{"formula": "Nb3SiAs", "sg": "No. 63", "xc": "ML-r2SCAN meta-GGA", "small-sphere absorption in water over the 700–1350 nm range [μm²/μm³]": 4.71}
{"formula": "MnBa2Ge2O7Cl", "sg": "No. 100", "xc": "ML-r²SCAN+U", "effective mass of holes in the a–b plane [mₑ]": 16.6}
{"formula": "Sc7LuN8", "sg": "No. 166", "case": "point defect Fe_{Sc}", "xc": "ML-HSE06 hybrid DFT", "remark": "further charges may be stable", "(+/0) charge transition level below the CBM [eV]": 0.86}
{"formula": "N2H8RuBr6", "sg": "No. 225", "xc": "ML-r²SCAN+rVV10", "energy separation to the next valence band of the same spin [eV]": 0.218}